Approximate values from a learned model for known or invented materials

When a bilayer of Mo$_2$CrS$_3$ is calculated with ML-r2SCAN+rVV10 (remark: this method failed a lab check), the work of separation is 0.390 J/m².